Surrogate-model predictions for known or invented materials (not calculations):

* RbPbLaCl6 (space group P-31c): ML-r2SCAN+rVV10 shifted to the HSE06 gap birefringence at 589 nm 0.059
* Rb$_3$Sc$_3$NpS$_8$ (space group R$\bar{3}$m): ML-r2SCAN+rVV10 shifted to the HSE06 gap birefringence at 589 nm 0.200